Machine-learning estimates, not calculations

With ML-predicted HSE06 hybrid DFT, we obtain for the nickel interstitial adjacent to a fluorine substitutional on oxygen in baddeleyite-type HfO₂ a binding energy (positive if they attract) (F_O(-1) + Ni_i(-2) → F_O–Ni_i(-3)) of 0.94 eV. With ML-predicted HSE06 hybrid DFT, we obtain for a sulfur substitutional on carbon adjacent to an arsenic substitutional on silicon in 4H-SiC a binding energy (positive if they attract) (Fermi level at mid-gap) of -1.16 eV. With estimated HSE06 hybrid DFT, we obtain for a lutetium substitutional on gallium adjacent to a calcium substitutional on gallium in wurtzite GaN a binding energy (positive if they attract) (Ca_Ga(0) + Lu_Ga(0) → Ca_Ga–Lu_Ga(0)) of 0.01 eV.